Formula  Space group  Method  Result
La2AuAs  Cmcm  ML-r2SCAN  plasma frequency 2.58 eV
YScGe  P-62m  ML-r2SCAN  plasma frequency 1.74 eV
Zr3CuTc4Te3P  Amm2  ML-r2SCAN  Drude plasma frequency calculated with r2SCAN 2.01 eV
Al2Ga7AgPd  Pm  ML-r2SCAN  plasma frequency 5.86 eV
Sr3CaCu  P2_1/m  ML-r2SCAN  plasma frequency 2.27 eV
LaNbPO  P4/nmm  ML-r2SCAN  plasma frequency 3.18 eV
Sr2Au4In5  Immm  ML-r2SCAN  plasma frequency 4.38 eV
Nd2MgCu3Ge4  P-4m2  ML-r2SCAN  plasma frequency 3.93 eV